Y$_3$Zr$_2$Ti$_4$HgC$_6$Cl$_5$ [I-4] | ML-GGA-PBEsol | E$_f$ -1.18 eV/atom
Ru2GaGe [Fm-3m] | ML-r²SCAN | estimated band-gap energy 0.00 eV
PaFeSn [F-43m] | ML-r²SCAN | incompressibility 99 GPa
SrHf2O5 [P-1] | ML-r²SCAN | r2SCAN high-frequency relative permittivity 3.88